Properties predicted by machine learning for real and hypothetical materials (not calculations)

Formula; Symmetry; Functional; Effective hole mass for density of states calculations [m_e]
orthorhombic Sr3GaAs3; #64; ML-r²SCAN+rVV10; 1.11